# Estimates from a network trained on simulations for materials that may not exist (not first-principles results)

1. wolframite indium orthoniobate, Mg substituting for In: ML-r²SCAN with HSE06 band edges (remark: further charges may be stable) transition level above valence band (0/-1) 0.99 eV
2. La3Ge3Mo2F4 in Cmcm: ML-r²SCAN formation energy -2.27 eV per atom
3. Hg0.25Cd0.5625Mg0.1875Te/Zn0.5Mg0.5Te on Zn0.5Mg0.5Te(110): ML-HSE06+SOC (remark: this method failed a lab check) electron barrier from the first layer into the second 0.80 eV
4. BaB2Se6 in Cmce, Sb on Se's site: ML-r²SCAN with HSE06 band edges (remark: further charges may be stable) transition level above valence band (0/-1) 1.35 eV
5. Sc2Al6Ni2Pd in P-62m: ML-HSE estimated band gap 0.00 eV
6. PtGe/SiGe (001) contact: ML-r²SCAN interface energy 0.55 J/m²
7. solid solution of bromine in tantalum at a temperature of 600 K: ML-r²SCAN free energy of segregation to grain boundaries -1.57 eV
8. Ti5Ir in P-1: ML-r²SCAN phonon-limited resistivity at 300 K 81 μΩ cm
9. VPRu(210) slab in Pnma: ML-r²SCAN surface energy 1.90 J/m²
10. Zr3In2Cu5Mo6 in P1: ML-PBEsol+SOC phonon-limited resistivity at 300 K 80 μΩ cm
11. bilayer VS2Cl2: ML-r²SCAN+rVV10 (remark: this method failed a lab check) work of separation 0.223 J/m²
12. Sr2NbMo2 in I4/mmm, (001) surface: an ML model of the study of adsorption in HSE06+D4 (starting from r²SCAN's structures) adsorption energy of O by HSE06+D4 -2.19 eV
13. trimanganese tetroxide(112) slab in I41/a: ML-r²SCAN+U ionization energy 5.24 eV
14. Mg2Zr3Tl2O9(001) slab in P21: ML-r²SCAN+rVV10 ionization energy 5.49 eV
15. 1L ZrS2 contacted by Ir (100): ML-r²SCAN+rVV10 unrelaxed work of separation 2.34 J/m²
16. Na3Y4AgSe6S2 in P2/m: ML-r²SCAN formation energy -1.87 eV per atom
17. BaIrSi in Cmce: ML-r²SCAN bulk modulus 75 GPa
18. Pd6Cu2Si in P42/mnm, (110) surface: ML-r²SCAN adsorption energy of H by r2SCAN -0.51 eV
19. Hf3Sc3AlH2N4 in P-1: ML-r²SCAN phonon-limited resistivity at 300 K 34.4 μΩ cm
20. Pd3Ge2 in Im-3m: ML-r²SCAN mean linear thermal expansion at 300 K 15.2 ppm/K
21. KNaCuSi4Ni5O18 in P42mc: ML-r²SCAN+U and HSE06 static dielectric constant 10.2
22. KYCd2Te4 in P-3m1, neutral missing K atom, K-rich regime: ML-r²SCAN+rVV10 formation energy 3.02 eV
23. CsCaMn2(HPO4)2(PO4) in C2/c: ML-r²SCAN+U and HSE06 electronic permittivity 2.68
24. Ta in W at 700 K: ML-r²SCAN free energy of segregation to grain boundaries -0.20 eV
25. CuIn3Se5 in Fdd2, (101) surface, from the bulk band edges: ML-HSE ionization energy 5.96 eV
26. 1L ZrSe3 contacted by Td-MoTe2: ML-r²SCAN+rVV10 unrelaxed work of separation 0.31 J/m²
27. Hf3B4 in Immm: ML-r²SCAN mean linear thermal expansion at 300 K 5.4 ppm/K
28. Sr2CoHfO6 in C2/m: ML-HSE estimated band gap 2.29 eV
29. monolayer MoSi2N4 on V(110): ML-r²SCAN+rVV10 with HSE06 band edges (remark: this method failed a lab check) electron barrier 0.06 eV
30. PtTe (0001) (R-3m)/W2C (101) (Pbcn) interface, coincidence cell 2: ML-r²SCAN+rVV10 (remark: this method failed a lab check) work of separation 2.18 J/m²
31. amorphous Ge0.1Si0.13Sb0.4Te0.37: ML-r²SCAN+rVV10 (remark: a learned potential made the glass) density 5.44 g/cm³
32. β-AlIn0.5Ga0.5O3/β-AlIn0.25Ga0.75O3 on β-Al0.5Ga1.5O3(010): an ML model of a dielectric-dependent hybrid+SOC (remark: this method failed a lab check) hole barrier from the first layer into the second 0.06 eV